A fitted model's guesses for materials that may not exist.

Au6 In6 Mg3 Rh11 Sb12 in Pnma was studied in ML-DFT-r2SCAN, where its E_coh (SOC) equals 3.8 eV/atom.